Machine-learning estimates, not calculations

crystal & theory & remark & work of separation [J/m²] \\
\hline
film of P6$_{3}$/mmc Sm(0001) on R$\bar{3}$m RbTmS$_{2}$(10$\bar{1}$4) & estimated r2SCAN+rVV10 & this method failed a lab check: work of separation & 1.45 \\
film of Fm$\bar{3}$m Th(110) on Pnma YF$_{3}$(010) & estimated r2SCAN+rVV10 & this method failed a lab check: work of separation & 0.67 \\
film of Cmcm BaPd(111) on Fm$\bar{3}$m PtIn$_{2}$(110) & estimated r2SCAN+rVV10 & - & 1.54 \\
film of P31c Si$_{3}$N$_{4}$(10$\bar{1}$0) on P$\bar{4}$m2 AlGaAs$_{2}$(100) [zincblende (110)] & estimated r2SCAN+rVV10 & - & 2.18 \\
P4/mmm TaRu(111) on Pm-3m TmIn3(110) & estimated r2SCAN+rVV10 & - & 3.4 \\
film of Pm$\bar{3}$m TbZn(111) on Pnma Li$_{3}$PO$_{4}$(100) & estimated r2SCAN+rVV10 & this method failed a lab check: work of separation & 0.91 \\
film of P6$_{3}$mc AlN(0001)A on Pnma SnSe(100) & estimated r2SCAN+rVV10 & - & 1.6 \\
Rh(001) on Mo2C(101) (ζ-Fe2N structure) & estimated r2SCAN+rVV10 & this method has passed no lab check, and failed one on pairs that react & 4.82 \\
film of P4$_{2}$/mnm GeO$_{2}$(110) on Pnnm FeAs$_{2}$(101) & estimated r2SCAN+rVV10 & - & 1.37 \\
film of Imma BaAg$_{2}$(112) on Pbcn FeAl$_{3}$Si$_{2}$(110) & estimated r2SCAN+rVV10 & - & 1.73 \\
film of Im$\bar{3}$m Fe(110) on P$\bar{3}$m1 Ag$_{2}$F(01$\bar{1}$1) & estimated r2SCAN+rVV10 & - & 2.44 \\
film of I$\bar{4}$ Ti$_{3}$Ge(101) on P$\bar{6}$m2 WC(11$\bar{2}$0) & estimated r2SCAN+rVV10 & - & 4.88 \\
film of Pm$\bar{3}$m LaMg(111) on I4/mmm Mn$_{2}$Au(001) & estimated r2SCAN+rVV10 & - & 2.36 \\
Pd(111) on V-ended V3Si(001) (A15 structure) & estimated r2SCAN+rVV10 & this method has passed no lab check, and failed one on pairs that react & 4.4 \\
film of P4/mmm MnPd(110) on C2/m CoGe(001) & estimated r2SCAN+rVV10 & - & 3.43 \\
film of P6/mmm TaB$_{2}$(10$\bar{1}$1) on R$\bar{3}$ ScCl$_{3}$(0001) & estimated r2SCAN+rVV10 & this method failed a lab check: work of separation & 0.28 \\
film of P6/mmm YSi$_{2}$(10$\bar{1}$0) on I4$_{1}$/amd Sn(100) & estimated r2SCAN+rVV10 & - & 1.09 \\
film of Fm$\bar{3}$m PbF$_{2}$(111) on F$\bar{4}$3m ZnTe(111)A & estimated r2SCAN+rVV10 & - & 0.69 \\
Sc(0001) on Al2O3(100) (β-gallia structure) & estimated r2SCAN+rVV10 & this method failed a lab check: a work of adhesion's change between two substrates & 1.42 \\
film of I4/mcm CuAl$_{2}$(101) on P6$_{3}$/mmc TiSe(10$\bar{1}$0) & estimated r2SCAN+rVV10 & - & 1.16 \\
film of Pm$\bar{3}$m LaPd$_{3}$(100) on I$\bar{4}$ Ni$_{3}$P(110) & estimated r2SCAN+rVV10 & - & 3.1 \\
Fm-3m Ac(110) on R-3m Ba3As2O8(01-12) & estimated r2SCAN+rVV10 & this method failed a lab check: work of separation & 1.14 \\
film of P6$_{3}$/mmc Tc(10$\bar{1}$1) on Cmcm HfGe$_{2}$(021) & estimated r2SCAN+rVV10 & - & 3.81 \\
film of Fd$\bar{3}$m HfMo$_{2}$(110) on Fd$\bar{3}$m LaRu$_{2}$(100) & estimated r2SCAN+rVV10 & - & 4.27 \\
film of P6$_{3}$/mmc PdTe(10$\bar{1}$0) on P4$_{2}$/mnm TiO$_{2}$(100) & estimated r2SCAN+rVV10 & this method failed a lab check: work of separation & 0.22 \\
film of Pca2$_{1}$ ZrO$_{2}$(110) on I$\bar{4}$2m NiSi$_{3}$P$_{4}$(102) & estimated r2SCAN+rVV10 & - & 1.9 \\
film of Pm$\bar{3}$m YAg(110) on P6/mmm TaB$_{2}$(10$\bar{1}$1) & estimated r2SCAN+rVV10 & - & 2.7 \\
film of Pm$\bar{3}$m Pd$_{3}$Sn(100) on P6$_{3}$/mmc WS$_{2}$(0001) & estimated r2SCAN+rVV10 & this method failed a lab check: work of separation & 1.37 \\
film of P2$_{1}$/c Pt$_{5}$Se$_{4}$(001) on I4/mcm Hf$_{2}$Si(211) & estimated r2SCAN+rVV10 & - & 2.63 \\
film of C2/m Ga$_{4}$GeO$_{8}$(20$\bar{1}$) on R$\bar{3}$m Bi$_{2}$Te$_{3}$(0001) & estimated r2SCAN+rVV10 & - & 0.3 \\
Pm-3m MgAg(100) on Pm-3m BaMoO3(100) & estimated r2SCAN+rVV10 & - & 1.67 \\
Na$_{2}$O(110) (antifluorite type) with a Pt(001) overlayer & estimated r2SCAN+rVV10 & this method failed a lab check: a work of adhesion's change between two substrates & 1.8 \\